Machine-learning estimates, not calculations

estimated HSE06 predicts that the first-neighbour pair formed by Ta at a site normally held by Zn and Ti at a site normally held by Zn in wurtzite ZnO (space group P63mc) (remark: shallow levels aren't counted) has a +3/+2 charge-state transition energy above the VBM of 1.8 eV.